Estimates for ideal, clean interfaces

- Fm-3m TbN(100) on I-42m Ag2ZnSnS4(001): estimated r2SCAN+rVV10 work of separation 1.01 J/m²
- orthorhombic ScSi(010)/cubic K2SiF6(110) interface: estimated r2SCAN+rVV10 (remark: this method failed a lab check: work of separation) work of separation 0.44 J/m²
- CuZn(110) on ZrSiO4(101) (zircon structure): estimated r2SCAN+rVV10 (remark: this method failed a lab check: a work of adhesion's change between two substrates) work of separation 1.19 J/m²
- Pm-3m CuAu3(100) on C2/m Pt3Si(110): estimated r2SCAN+rVV10 work of separation 3.13 J/m²
- body-centered cubic Ra(110)/tetragonal V8N(100) interface: estimated r2SCAN+rVV10 work of separation 1.67 J/m²
- hexagonal Co(0001)/tetragonal Ta2Ni(110) interface: estimated r2SCAN+rVV10 work of separation 5.15 J/m²
- CuAu-type NbIr(110)/tetragonal Ta2B(101) interface: estimated r2SCAN+rVV10 work of separation 5.4 J/m²
- Os(0001) coating on anti-rutile-type Ti2N(110): estimated r2SCAN+rVV10 (remark: this method has passed no lab check, and failed one on pairs that react) work of separation 4.16 J/m²
- cubic BeSe(100)/t-ZrO2(001) interface: estimated r2SCAN+rVV10 work of separation 2 J/m²
- cubic CoSi(100)/tetragonal Ca4As2O(001) interface: estimated r2SCAN+rVV10 (remark: this method failed a lab check: work of separation) work of separation 1.87 J/m²
- V(110) coating on SiO2(111) (α-cristobalite type): estimated r2SCAN+rVV10 (remark: this method failed a lab check: a work of adhesion's change between two substrates) work of separation 1.72 J/m²
- monoclinic NbAs2(001)/hexagonal YCu5(11-21) interface: estimated r2SCAN+rVV10 work of separation 2.87 J/m²
- P63/mmc Ru(0001) on P-62m Pd2Si(11-21): estimated r2SCAN+rVV10 work of separation 4.32 J/m²
- cubic Co3O4(110)/orthorhombic LaScO3(001) interface: estimated r2SCAN+rVV10 work of separation 2.62 J/m²
- tetragonal Ba2OTe(001)/hexagonal SrIn2P2(0001) interface: estimated r2SCAN+rVV10 work of separation 0.66 J/m²
- cubic TiN(100)/orthorhombic SrCaGe(100) interface: estimated r2SCAN+rVV10 (remark: this method failed a lab check: work of separation) work of separation 0.65 J/m²